# Surrogate-model predictions

Q: What does ML-HSE06 + SOC give for InSb/Cd0.625Mg0.375Te on MgS0.0625Te0.9375(110)?
A: The predicted first layer's gap is 0.10 eV.

Q: What does ML-HSE06 + SOC give for a CdMgS (Cd fraction 0.75)/CdSSe (Se fraction 0.5625) heterostructure on a (110) GaAs0.4375Sb0.5625 substrate?
A: The predicted first layer's gap is 2.4 eV.

Task: estimate the ML-HSE06 + SOC result for an In0.75Ga0.25As0.4375P0.5625/In0.125Al0.875As0.1875Sb0.8125 heterostructure on a (001) In0.25Ga0.75As substrate.
Answer: predicted first layer's gap 1.1 eV

Task: estimate the ML-HSE06 + SOC result for a SnGe (Ge fraction 0.28125)/SiGe (Ge fraction 0.3125) heterostructure on a (001) Si substrate.
Answer: predicted first layer's gap 0.13 eV

Q: What does ML-HSE06 + SOC give for Si0.09375Ge0.90625/Si0.8125Ge0.09375Sn0.09375 on Si0.75Ge0.25(001)?
A: The predicted first layer's gap is 0.6 eV.

Task: estimate the ML-HSE06 + SOC result for In0.3125Ga0.6875P/GaAs0.75P0.25 on GaAs(001).
Answer: predicted first layer's gap 2.0 eV

Task: estimate the ML-HSE06 + SOC result for an In0.75Al0.25As0.9375Sb0.0625/Cd0.75Mg0.25S0.5Se0.5 heterostructure on a (001) InAs0.625P0.375 substrate.
Answer: predicted first layer's gap 0.7 eV

Task: estimate the ML-HSE06 + SOC result for In0.25Ga0.75As0.1875Sb0.8125/In0.5625Al0.4375As0.875Sb0.125 on InAs0.8125Sb0.1875(001).
Answer: predicted first layer's gap 0.25 eV

Q: What does ML-HSE06 + SOC give for In0.25Al0.75As0.8125P0.1875/Al0.875Ga0.125As on Ge(110)?
A: The predicted first layer's gap is 1.7 eV.

Task: estimate the ML-HSE06 + SOC result for a GaAsSb (Sb fraction 0.5625)/ZnSeTe (Te fraction 0.0625) heterostructure on a (001) In0.75Al0.25As substrate.
Answer: predicted first layer's gap 0.55 eV

Q: What does ML-HSE06 + SOC give for an AlGaN (Al fraction 0.1875)/In0.0625Al0.3125Ga0.625N heterostructure on a (10−10) Al0.9375Ga0.0625N substrate?
A: The predicted first layer's gap is 3.7 eV.

Task: estimate the ML-HSE06 + SOC result for an In0.25Al0.625Ga0.125As/AlGaAs (Al fraction 0.25) heterostructure on a (001) GaP substrate.
Answer: predicted first layer's gap 1.3 eV

Q: What does ML-HSE06 + SOC give for an AlGaP (Al fraction 0.5)/MgS0.5Se0.1875Te0.3125 heterostructure on a (001) In0.5Ga0.5P substrate?
A: The predicted first layer's gap is 1.8 eV.

Q: What does ML-HSE06 + SOC give for In0.75Ga0.25As0.9375P0.0625/GaSb on InAs(001)?
A: The predicted first layer's gap is 0.30 eV.

Task: estimate the ML-HSE06 + SOC result for a CdSSe (Se fraction 0.8125)/InPSb (Sb fraction 0.125) heterostructure on a (001) GaSb substrate.
Answer: predicted first layer's gap 1.4 eV

Task: estimate the ML-HSE06 + SOC result for GaP0.5Sb0.5/GaAs on InP(001).
Answer: predicted first layer's gap 1.1 eV

Q: What does ML-HSE06 + SOC give for Zn0.375Mg0.625S/Si0.84375Ge0.15625 on GaAs(110)?
A: The predicted first layer's gap is 3.7 eV.

Q: What does ML-HSE06 + SOC give for a HgZnSe (Hg fraction 0.625)/InAlAs (In fraction 0.8125) heterostructure on a (001) InAs substrate?
A: The predicted first layer's gap is 0.37 eV.

Task: estimate the ML-HSE06 + SOC result for an AlAs/In0.625Al0.375As0.9375P0.0625 heterostructure on a (001) In0.4375Ga0.5625P substrate.
Answer: predicted first layer's gap 2.0 eV

Task: estimate the ML-HSE06 + SOC result for an AlAsP (P fraction 0.125)/AlP heterostructure on a (001) GaAs substrate.
Answer: predicted first layer's gap 2.0 eV

Task: estimate the ML-HSE06 + SOC result for an In0.5Al0.0625Ga0.4375As/InGaAs (In fraction 0.4375) heterostructure on a (001) InP substrate.
Answer: predicted first layer's gap 0.7 eV

Task: estimate the ML-HSE06 + SOC result for a MgSSe (Se fraction 0.8125)/ZnSTe (Te fraction 0.1875) heterostructure on a (110) GaAs substrate.
Answer: predicted first layer's gap 3.4 eV

Task: estimate the ML-HSE06 + SOC result for a SiGe (Ge fraction 0.90625)/AlAsP (P fraction 0.125) heterostructure on a (001) ZnSe substrate.
Answer: predicted first layer's gap 0.8 eV

Q: What does ML-HSE06 + SOC give for a Cd0.5625Mg0.4375S0.375Se0.625/ZnMgS (Zn fraction 0.5625) heterostructure on a (110) GaAs substrate?
A: The predicted first layer's gap is 2.3 eV.